ML estimates for materials that may not exist (not simulated directly).

a-ZrO2 with a crystalline Mo3HfN4 overlayer / ML-r²SCAN (remark: a learned potential made the glass) / unrelaxed work of adhesion 2.50 J m-2
a-Al2O3 with a crystalline Re3Ti overlayer / ML-r²SCAN (remark: a learned potential made the glass) / unrelaxed work of adhesion 2.87 J m-2
a-ZrO2 with a Ni3Fe overlayer / ML-r²SCAN (remark: a learned potential made the glass) / unrelaxed work of adhesion 1.93 J m-2
a-HfO2 with a crystalline HfWN2 overlayer / ML-r²SCAN (remark: a learned potential made the glass) / unrelaxed work of adhesion 1.46 J m-2